Surrogate-model predictions

At the ML-HSE06 level, Be substituting for B next to P substituting for N in hexagonal BN (remark: shallow levels aren't counted) shows a transition level above valence band (+3/+2) of 0.47 eV.
According to ML-HSE06, Lu on Ga's site next to N on O's site in β-Ga2O3 has a binding energy (positive if they attract) (Lu_Ga(0) + N_O(+2) → Lu_Ga–N_O(+2)) of -0.37 eV.
According to estimated HSE06, strontium substituting for aluminum beside beryllium in place of one aluminum atom in wurtzite AlN (P63mc) (remark: shallow levels aren't counted) has a CBM-referenced depth of ε(+2/+1) of 5.59 eV.
At the ML-r2SCAN level, interstitial As atoms in charge state 0 in silicon shows a migration energy of 0.48 eV.
At the ML-predicted HSE06 level, Al-site As with an adjacent Al vacancy [-1] in α-Al2O3 shows a rate-limiting migration barrier of 2.61 eV.
According to estimated HSE06, B on Si's site next to Sc on Si's site in α-quartz SiO2 (remark: shallow levels aren't counted) has a 0/-1 level, VBM-referenced of 1.93 eV.
At the ML-predicted r2SCAN level, Cr atom at an interstitial site in charge state +3 in Hf0.5Zr0.5O2 in hafnia's polar orthorhombic form, with Hf and Zr in alternate (001) planes shows a migration enthalpy of 2.63 eV.
According to surrogate r2SCAN, the N_S-V_S pair with charge +1 in ZnS (zinc-blende) has a hopping barrier for long-range diffusion of 1.96 eV.
According to ML-estimated HSE06, B replacing a Si atom paired with Cl on the O site in HfSiO4 (I41/amd) (remark: shallow levels aren't counted) has a E(0/-2) − E_VBM of 6.79 eV.
At the surrogate r2SCAN level, N-site K with an adjacent N vacancy in ZrN (Fm-3m) (rock-salt) shows a migration barrier of 3.26 eV.
According to ML-HSE06, vacancy-mediated I_C (V_C partner), q = -1 in SiC (P63mc) (4H) has a migration barrier of 4.32 eV.
At the ML-estimated HSE06 level, B on Hf's site next to Na on Hf's site in HfO2 (Pca21) (remark: shallow levels aren't counted) shows a position of the -1/-2 level above the VBM of 1.36 eV.
At the surrogate HSE06 level, a single O interstitial and the Nb-on-In substitution side by side in InGaZnO4 (P2/m) (an ordered alloy) shows a binding energy (positive if they attract) (Fermi level at mid-gap) of 0.26 eV.
According to ML-estimated HSE06, the nearest-neighbour pair of one Sn atom in place of a host Y atom and the Si_Y substitutional defect in cubic Y2O3 (Ia-3) has a binding energy (positive if they attract) (Si_Y(+1) + Sn_Y(-1) → Si_Y–Sn_Y(0)) of 0.85 eV.
According to ML-estimated HSE06, the Ag_Ge-Bi_Si complex in SiGe, ordered as zinc blende (the real alloy is random) (remark: shallow levels aren't counted) has a location of ε(0/-1) above the valence band edge of 0.58 eV.
According to ML-HSE06, the Fe_Zr-In_Zr pair in monoclinic ZrO2 has a binding energy of the complex formed via Fe_Zr(-2) + In_Zr(-1) → Fe_Zr–In_Zr(-3) of -0.28 eV.
At the ML-estimated HSE06 level, a vacant O site directly beside substitutional Ca on the Be site in bromellite (BeO) shows a complex binding energy, Ca_Be(0) + v_O(+1) → Ca_Be–v_O(+1) of 2.39 eV.
According to ML-predicted HSE06, a nearest-neighbor pair of a Be interstitial and a Zn_Si substitution in β-Si3N4 (remark: shallow levels aren't counted) has a ε(+1/0) referenced to the valence band edge of 0.21 eV.
According to surrogate HSE06, the H_i defect immediately neighbouring the Sr-on-Al substitution in rhombohedral perovskite LaAlO3 (remark: shallow levels aren't counted) has a transition level above valence band (+3/+2) of 0.06 eV.
At the ML-predicted HSE06 level, the Sc_C-O_i complex in diamond (remark: shallow levels aren't counted) shows a thermodynamic 0/-1 level above the valence band of 2.69 eV.
At the ML-HSE06 level, Y on the Zn sublattice and the In-on-Zn substitution side by side in zinc-blende ZnSe (remark: shallow levels aren't counted) shows a transition level above valence band (+2/0) of 2.39 eV.
According to surrogate r2SCAN, Co_int(+2) in Sc2O3 (bixbyite) has a migration energy of 1.3 eV.
According to ML-estimated HSE06, the Y_Ce-V_Ce complex in fluorite CeO2 has a fixed-charge binding energy (q = -5) of -0.23 eV.
At the ML-predicted r2SCAN level, the 0 state of vacancy-assisted C on Te sites (with V_Te) in CdTe (zinc-blende) shows an energy barrier for diffusion (excluding formation) of 1.66 eV.
At the ML-estimated HSE06 level, the 1NN complex of a single C atom replacing O with interstitial Mn in ZrSiO4 (I41/amd) (remark: shallow levels aren't counted) shows a transition level above valence band (+3/+2) of 1.99 eV.
According to estimated HSE06, the Cl_i-Ge_i pair in germanium (remark: shallow levels aren't counted) has a +1/0 charge-state transition energy above the VBM of 0.72 eV.
At the surrogate r2SCAN level, mobile interstitial Sb in the +5 charge state in YF3 (orthorhombic) shows a kinetic barrier to long-range diffusion of 2.38 eV.
According to surrogate HSE06, Cl on Te's site next to interstitial H in ZnTe (F-43m) has a binding energy (positive if they attract) (between neutral defects) of 3.3 eV.
At the ML-r2SCAN level, Hf migration by the vacancy mechanism in GaSb (F-43m) (zinc-blende, on Ga's site, paired with a vacancy of Ga, charge 0) shows a kinetic barrier to long-range diffusion of 1.83 eV.
At the estimated HSE06 level, interstitial Ta [+5] in rhombohedral YOF shows a migration enthalpy of 2.62 eV.